Calculated results with some random noise added

approximate HSE06 run on ferroelectric orthorhombic HfO2, La_Hf-V_O complex finished: 0/-1 charge-state transition energy above the VBM = 5.08 eV
approximate r2SCAN run on Ge (space group Fd-3m), helium migration by the interstitial mechanism, diamond-cubic, charge 0 finished: migration barrier (in all three dimensions) = 0.55 eV
approximate HSE06 run on α-Al2O3, complex of a H atom at an interstitial site and a H interstitial (remark: a lower state of H_i–H_i(+3) may be missing) finished: energy gain upon H_i(+1) + H_i(+1) + h⁺ → H_i–H_i(+3) = 0.38 eV
approximate HSE06 run on wurtzite ZnO (space group P63mc), substitutional Ga on the Zn site next to one Ga atom in place of a host Zn atom finished: binding energy for Ga_Zn(+1) + Ga_Zn(+1) → Ga_Zn–Ga_Zn(+2) = -0.82 eV
approximate HSE06 run on wurtzite GaN, nearest-neighbour pair of the Mn-on-Ga substitution and one Be atom in place of a host Ga atom finished: binding energy (Fermi level at the conduction band's bottom) = -0.46 eV
approximate HSE06 run on 4H-SiC, Sc on Si's site next to Si on C's site finished: ε(0/-1) referenced to the valence band edge = 1.66 eV
approximate HSE06 run on bixbyite Y2O3, nearest-neighbour pair of the V_O defect and Ge on the Y sublattice finished: ε(+1/-1) above the valence band maximum = 4.53 eV
approximate r2SCAN run on YOF (space group R-3m), migration of interstitial indium, rhombohedral, charge +3 (remark: r2SCAN's barrier changed by +0.36 eV from the smaller supercell to the larger, so it may not be converged in the cell's size; In r2SCAN the search met a form with two or more host atoms on other elements' sites, 3.2 eV under the path's top; The lowest form's or the saddle's largest moves, in the smaller cell and then in HSE06, add up to over 0.8 Å, so HSE06's value is less sure) finished: activation energy for migration (within the (0 0 1) plane) = 3.25 eV
approximate HSE06 run on bulk 2H-MoS2, single Se atom replacing S adjacent to P on the S sublattice (remark: P_S–Se_S(-1) has its parts in two layers) finished: charge-neutral pair binding energy = 0.18 eV
approximate r2SCAN run on Ga2O3 (space group C2/m), Fe migration by the interstitial mechanism, β-phase, charge +3, unpaired electrons: 5 finished: migration barrier (along [0 1 0]) = 0.37 eV
approximate HSE06 run on HfSiO4 (space group I41/amd), Ti replacing a Hf atom paired with a H atom at an interstitial site finished: ε(0/-2) referenced to the valence band edge = 5.54 eV
approximate HSE06 run on cubic BN, complex of Mg occupying one B site and S at a site normally held by N at nearest-neighbour separation finished: complex binding energy, Mg_B(0) + S_N(+1) → Mg_B–S_N(+1) = -0.22 eV